Estimates, from a fitted model

Using TmBr₃? Its ML-estimated electron affinity EA is 2.87 eV.
Using SrH₂Se₂? Its ML-estimated electron affinity EA is 2.03 eV.